Estimates for ideal, clean interfaces

| Crystal | Theory | Work of separation [J/m²] |
|---|---|---|
| TiSi2(021) (Cmcm)/V3Si(100) (Pm-3n) stack | ML-r²SCAN+rVV10 | 3.69 |